Estimates, from a fitted model

For each compound: ML-estimated band gap [eV]; ML-estimated static dielectric constant; ML-estimated electronic dielectric constant; ML-estimated coefficient of thermal conductivity [W/(m K)]
I5O6Pr = 2.41, 9, 4.5, 1.28
Er2PRbS7 = 2.90, 11, 5.0, 0.91
Sr0.12Ba2.88Tb2P4S16 = 3.33, 10, 4.9, 0.93
Mn1.02Sr0.98P2O7 = 5.57, 9, 2.7, 1.90
Hg0.7S0.64Al0.3P0.36 = 1.72, 15, 7.9, 0.75
Pb2WSe2.8O2.2 = 1.71, 42, 8, 0.80
Bi0.96Sb0.04Cl3 = 3.26, 17, 4.7, 0.52
S3SbSr = 1.97, 19, 6.6, 0.83